Neural-network predictions for real and hypothetical materials (not calculations):

1. Pr-In-Sn compound PrIn₂Sn (P4/mmm, tetragonal): ML-DFT-r2SCAN plasma energy ħω_p 6.44 eV
2. U$_{3}$Ti$_{3}$Sn$_{8}$Bi$_{2}$Se$_{26}$ (P2/m): ML-r2SCAN+rVV10 plasma energy ħω_p 0.78 eV
3. Ti$_{3}$Pd$_{4}$ (Cmcm): ML-DFT-r2SCAN plasma energy ħω_p 2.66 eV
4. Mg3ZnAl (Cmcm): ML-DFT-r2SCAN plasma energy ħω_p 6.91 eV
5. Sr$_{3}$Rh$_{2}$Pa$_{4}$ (C2/m): ML-r2SCAN+rVV10 plasma energy ħω_p 1.82 eV
6. TcNb$_{5}$O$_{8}$ (P4/m): ML-DFT-r2SCAN plasma energy ħω_p 1.97 eV
7. YSi$_{23}$ (Pm-3n): ML-DFT-r2SCAN plasma energy ħω_p 1.86 eV
8. NaHf$_{3}$N$_{4}$ (P2/m): ML-DFT-r2SCAN plasma energy ħω_p 4.02 eV
9. CrRu$_{3}$ (Pmm2): ML-DFT-r2SCAN plasma energy ħω_p 5.03 eV
10. MgRu$_{2}$Sn (Fm-3m): ML-DFT-r2SCAN plasma energy ħω_p 6.57 eV
11. PdAlSb (F-43m): ML-DFT-r2SCAN plasma energy ħω_p 5.16 eV
12. Sc2HfZn6 (P6/mmm): ML-DFT-r2SCAN plasma energy ħω_p 4.71 eV